Estimated by a model fitted to DFT

* c-In2O3, B_In substitutional defect immediately neighbouring Si substituting for In: ML-HSE06 binding energy (positive if they attract) (Fermi level at the conduction band's bottom) 0.52 eV